Predictions of a model fitted to DFT:

With ML-r2SCAN+rVV10, we obtain for a HfC (100)/CaCrO4 (100) stack (remark: this method failed a lab check) a separation work of 0.88 J/m².

With ML-r2SCAN+rVV10 with HSE06 band edges, we obtain for Fe at the Sm position in Na1 Se2 Sm1 in No. 166 (remark: further charges may be stable; 4f levels left out) an acceptor ionization energy (0/−) of 1.30 eV.

Calculations on Ba4 Ni1 O6 in No. 167 with ML-HSE06 yield a predicted band gap E_g of 2.56 eV.

Calculations on Ac3 In2 Sc1 Te6 in No. 60 with ML-r2SCAN+D4 yield an average LTC at 300 K excluding isotope scattering, from r2SCAN Boltzmann transport calculations of 0.67 W/m·K.

With ML-r2SCAN+rVV10, we obtain for a neutral Te-site vacancy in Gd1 Rb1 Te2 in No. 194 (Te-rich growth conditions) a formation enthalpy of 4.40 eV.

Calculations on a-Ge–Te (46 at.% Ge and 54 at.% Te) with ML-r2SCAN+D3 (remark: a learned potential made the glass) yield a formation energy per atom of 0.05 eV atom⁻¹.

Calculations on Sr and La on each other's sites in SrLa2ZnS5 in I4/mcm (charge: 0) with ML-r²SCAN yield a defect formation energy E_form of a closely spaced antisite pair of 0.79 eV.

Calculations on the Al0.375Ga0.625As0.3125P0.375Sb0.3125/Sn0.03125Ge0.96875 heterojunction, pseudomorphic on GaAs(110) with ML-HSE06+SOC (remark: this method failed a lab check) yield an E_v(Al0.375Ga0.625As0.3125P0.375Sb0.3125) - E_v(Ge0.96875Sn0.03125) of -0.58 eV.

Calculations on a Ca (100)/ScSe (100) stack with ML-r2SCAN+rVV10 (remark: this method failed a lab check) yield a separation work of 0.88 J/m².

Calculations on Ca0.5Pb0.5ZrO3/Ba0.5Pb0.5HfO3 on KTaO3(001) with an ML model of a dielectric-dependent hybrid+SOC (remark: this method failed a lab check) yield an E_v(Ca0.5Pb0.5ZrO3) - E_v(Ba0.5Pb0.5HfO3) of 0.60 eV.

Calculations on I4/mmm K2MgH4(001) on P-3m1 TiS2(0001) with ML-r2SCAN+rVV10 with HSE06 band edges yield an E_v(K2MgH4) - E_v(TiS2) of -0.14 eV.

With ML-r²SCAN, we obtain for a neutral Ni-site vacancy in Ni1 O4 Y1 in No. 15 (Ni-rich growth conditions) a formation enthalpy of 5.30 eV.

With ML-r2SCAN+rVV10, we obtain for Ge1 Te4 Y2 in No. 166 a shear modulus of elasticity of 17.5 GPa.

Calculations on Al2 Sn2 Ti2 Zn3 in No. 156 with ML-r²SCAN yield a B_0 of 93 GPa.

With ML-r²SCAN, we obtain for a neutral Sr-site vacancy in Ba1 Ca1 Sr1 in No. 156 (Sr-rich growth conditions) a formation enthalpy of 0.97 eV.

With ML-r2SCAN with HSE06 band edges, we obtain for Ru at the N position in ordered Ga0.5Al0.5N in No. 115 (at the allowed chemical potentials that minimize its formation energy) (remark: further charges may be stable) a ΔH_f (E_F = E_VBM + E_g/2) of 5.63 eV.